ML estimates for possibly hypothetical materials (not calculations).

When tetragonal BaScNi<sub>4</sub>P<sub>4</sub> [P4/mmm, No. 123] is calculated with ML-DFT (r2SCAN), the bulk modulus is 101 GPa.